## MgEr/Si(001) Schottky junction
ML-r2SCAN results
interface energy: -0.64 J/m²

## AgIn3P2Se2 (space group P-4m2)
ML-r2SCAN+rVV10 results
remark: without LO-TO splitting
highest zone-center phonon: 322 cm-1

## P63mc AlN(10-10) on R-3c LaAlO3(0001)
ML-r2SCAN+rVV10 results
remark: this method failed a lab check
work of separation: 2.03 J/m²

## a-Al28.1B8.2La6.9O40.9N15.9
ML-r2SCAN results
remark: a learned potential made the glass
static dielectric constant: 11.4